CuZn(110)–TiO2-terminated BaTiO3(001) interface by ML-r²SCAN+rVV10 with HSE06 band edges → electron barrier 0.04 eV
Co(0001) on SnO2(110) (rutile structure) by ML-r²SCAN+rVV10 with HSE06 band edges → electron barrier -0.17 eV
K(110)–YF3(010) interface by ML-r²SCAN+rVV10 with HSE06 band edges → electron barrier 1.89 eV
Zn(0001)–Sc2O3(110) interface by ML-r²SCAN+rVV10 with HSE06 band edges → electron barrier 2.10 eV
Ga(010)–SnO2(101) interface by ML-r²SCAN+rVV10 with HSE06 band edges → electron barrier -0.28 eV
Au(001)–MgTiO3(0001) interface by ML-r²SCAN+rVV10 with HSE06 band edges → electron barrier 3.06 eV
Ni(111)–Al2SiO5(001) interface by ML-r²SCAN+rVV10 with HSE06 band edges → electron barrier 3.72 eV
Pb(001)–LiTaO3(10−10) interface by ML-r²SCAN+rVV10 with HSE06 band edges → electron barrier 1.11 eV
Ag(111)–LiCl(110) interface by ML-r²SCAN+rVV10 with HSE06 band edges → electron barrier 3.94 eV
Ag(001)–Li3PO4(110) interface by ML-r²SCAN+rVV10 with HSE06 band edges → electron barrier 4.61 eV
Ce(001)–NaTaO3(010) interface by ML-r²SCAN+rVV10 with HSE06 band edges → electron barrier -0.01 eV
Ba(110) on BaO-ended BaSnO3(001) (cubic perovskite structure) by ML-r²SCAN+rVV10 with HSE06 band edges → electron barrier -0.74 eV
Au(001)–LiF(110) interface by ML-r²SCAN+rVV10 with HSE06 band edges → electron barrier 6.49 eV
Fe(110)–NaCl(110) interface by ML-r²SCAN+rVV10 with HSE06 band edges → electron barrier 2.21 eV
Ni(111)–CaWO4(112) interface by ML-r²SCAN+rVV10 with HSE06 band edges → electron barrier 1.42 eV
Ni(001)–MgAl2O4(001) interface by ML-r²SCAN+rVV10 with HSE06 band edges → electron barrier 3.18 eV
Ti(0001)–Ti-terminated PbTiO3(100) interface by ML-r²SCAN+rVV10 with HSE06 band edges → electron barrier 0.24 eV
Rh(111)–Hf-terminated SrHfO3(010) interface by ML-r²SCAN+rVV10 with HSE06 band edges → electron barrier 2.93 eV
Tl(0001)–tetragonal zirconia-type HfO2(001) interface by ML-r²SCAN+rVV10 with HSE06 band edges → electron barrier 1.26 eV
Li(110) on SrF2(110) (fluorite structure) by ML-r²SCAN+rVV10 with HSE06 band edges → electron barrier 1.60 eV
Pt3Sn(111)–brookite-type TiO2(110) interface by ML-r²SCAN+rVV10 with HSE06 band edges → electron barrier 0.61 eV
CoAl(110)–NaTaO3(010) interface by ML-r²SCAN+rVV10 with HSE06 band edges → electron barrier 0.42 eV
Cr(110)–rutile-type GeO2(101) interface by ML-r²SCAN+rVV10 with HSE06 band edges → electron barrier 0.40 eV
Pd(111)–Ta3N5(110) interface by ML-r²SCAN+rVV10 with HSE06 band edges → electron barrier 0.81 eV
Sr(001) on SiO2(001) (α-cristobalite structure) by ML-r²SCAN+rVV10 with HSE06 band edges → electron barrier 2.12 eV
Ag(111)–La2SiO5(−101) interface by ML-r²SCAN+rVV10 with HSE06 band edges → electron barrier 2.97 eV
Nb(110)–KMgF3(110) interface by ML-r²SCAN+rVV10 with HSE06 band edges → electron barrier 2.80 eV
Pd(001)–Ca-terminated CaSnO3(010) interface by ML-r²SCAN+rVV10 with HSE06 band edges → electron barrier 1.17 eV
Al(111)–La-terminated La2SiO5(010) interface by ML-r²SCAN+rVV10 with HSE06 band edges → electron barrier 1.71 eV
Au(001)–CeO2(111) interface by ML-r²SCAN+rVV10 with HSE06 band edges → electron barrier 0.95 eV
Cu3Au(111)–baddeleyite-type ZrO2(001) interface by ML-r²SCAN+rVV10 with HSE06 band edges → electron barrier 1.35 eV
Ta(110) on AlN(11−20) (wurtzite structure) by ML-r²SCAN+rVV10 with HSE06 band edges → electron barrier 2.52 eV